# Neural-network predictions for materials that may not exist (not first-principles results)

| Formula | Space group | Method | Result |
|---|---|---|---|
| triclinic Na₅Ni₃Ba₂O₁₀ | P1̄, no. 2 | ML-r2SCAN+U | electron density of states mass 9 m_e |
| triclinic La₃Nb₄BiS₁₂O₄ | P1̄, no. 2 | ML-r2SCAN shifted to the HSE06 gap | onset of direct absorption at 1 per μm 1.9 eV |
| Gd14Zn8Fe7NiIr2O48 | Cmcm | ML-hybrid DFT (HSE06) | predicted least direct gap 1.3 eV |
| Tl3In3Te3S11 | P2 | ML-r2SCAN+rVV10 | transverse sound speed 1.5 km/s |